crystal  symmetry  case  theory  remark  result
cesium zinc beryllium telluride (Cs2Zn2BeTe4)  #72  -  ML-r²SCAN+rVV10  -  mean lattice thermal conductivity with one isotope of each element at 300 K by the Boltzmann equation in r2SCAN 1.03 W/(m K)
radium zinc oxide (RaZn2O3)  #71  Cl_{O} defect  ML-HSE06  further charges may be stable  transition level above valence band (+1/0) 2.96 eV